{"compound": "ScFe2Mg9", "space_group": "P4/mmm", "method": "ML-r2SCAN", "absorptive part of the interband relative permittivity at 1.5 eV": 27.4}
{"compound": "La7Cu2In3", "space_group": "Cmmm", "method": "ML-r2SCAN", "absorptive part of the interband relative permittivity at 1.5 eV": 26.5}